Estimated by a model fitted to DFT

| Compound | Method | Remark | Work of separation [J/m²] |
|---|---|---|---|
| cubic SrCl2(111) covered by monoclinic MoO2(010) | estimated r2SCAN+rVV10 | this method failed a lab check: work of separation | 0.6 |